Output of a DFT surrogate for possibly hypothetical materials (not first-principles results):

When In₃ScY₄ (space group #166) is calculated with ML-r2SCAN+rVV10, the estimated energy gap is 0.00 eV.
When PtAg₃GaY (space group #2) is calculated with ML-r²SCAN, the estimated energy gap is 0.00 eV.
We ran ML-r²SCAN on Zr₃Sc₂P₆ (space group #12) and found that its estimated energy gap is 0.00 eV.
We ran ML-r2SCAN0 on LiRbSi₂O₅ (space group #4) and found that its estimated energy gap is 7.64 eV.
When Sb₂Fe₃NiSi₂ (space group #134) is calculated with ML-r²SCAN, the estimated energy gap is 0.00 eV.
We ran ML-r²SCAN on TaMn₂Se₄ (space group #2) and found that its estimated energy gap is 0.00 eV.
When HgB2NH2F2 (space group P-1) is calculated with ML-r2SCAN+rVV10, the estimated energy gap is 2.82 eV.
We ran ML-r²SCAN on TlAgZn14S16 (space group P-4m2) and found that its estimated energy gap is 1.09 eV.
We ran ML-r²SCAN on Rh₈Cu₄Ga₃Mn₉ (space group #139) and found that its estimated energy gap is 0.00 eV.
When Pb₃Sr₃TlCl₁₃ (space group #146) is calculated with ML-r²SCAN, the estimated energy gap is 4.31 eV.
When SbBSeTe3 (space group P-1) is calculated with ML-r2SCAN+rVV10, the estimated energy gap is 0.37 eV.
When GaMgLa₂ (space group #38) is calculated with ML-r²SCAN, the estimated energy gap is 0.00 eV.
We ran ML-r²SCAN on Mg₁₂In₃Ga₂Ge₂Rh₄ (space group #123) and found that its estimated energy gap is 0.00 eV.
We ran ML-r²SCAN on CrEuS₂ (space group #129) and found that its estimated energy gap is 0.00 eV.
When BiAlRhO6 (space group P-31c) is calculated with ML-r2SCAN+rVV10, the estimated energy gap is 0.00 eV.
We ran ML-r2SCAN+rVV10 on Al7GaP8 (space group F-43m) and found that its estimated energy gap is 1.88 eV.
We ran ML-r2SCAN+rVV10 on C₁₂H₁₀F₂N₂ (space group #14) and found that its estimated energy gap is 3.37 eV.
When Bi₂Na₃SbSe₆ (space group #12) is calculated with ML-r2SCAN+rVV10, the estimated energy gap is 1.30 eV.
When Sn2Rh2In (space group C2/c) is calculated with ML-r²SCAN, the estimated energy gap is 0.00 eV.
When CsCoScF6 (space group C2/m) is calculated with ML-r2SCAN+U, the estimated energy gap is 3.94 eV.
We ran ML-r2SCAN+rVV10 on RbSn2Te4 (space group C2/m) and found that its estimated energy gap is 0.00 eV.
When VWP2 (space group P-3m1) is calculated with ML-r²SCAN, the estimated energy gap is 0.00 eV.
We ran ML-r²SCAN on SnLiOs₂ (space group #225) and found that its estimated energy gap is 0.00 eV.
When Cr₂Zn₃Be₃N₈ (space group #31) is calculated with ML-r2SCAN+U, the estimated energy gap is 1.37 eV.
We ran ML-r²SCAN on P2B3 (space group C2/m) and found that its estimated energy gap is 1.07 eV.
When Pt₂Cu₂Al (space group #140) is calculated with ML-r2SCAN+rVV10, the estimated energy gap is 0.00 eV.
We ran ML-r2SCAN+U on SnMnZn₂O₆ (space group #163) and found that its estimated energy gap is 2.28 eV.
We ran ML-r2SCAN+rVV10 on TcNa₂F₈ (space group #12) and found that its estimated energy gap is 0.77 eV.
We ran ML-r²SCAN on Pt₃Cu₁₂Mn (space group #123) and found that its estimated energy gap is 0.00 eV.
When KLuSnTe3 (space group P3m1) is calculated with ML-r2SCAN+rVV10, the estimated energy gap is 1.31 eV.
We ran ML-r²SCAN on TlAlHf₂O₇ (space group #38) and found that its estimated energy gap is 1.80 eV.
We ran ML-r2SCAN+U on NpInO₄ (space group #123) and found that its estimated energy gap is 0.95 eV.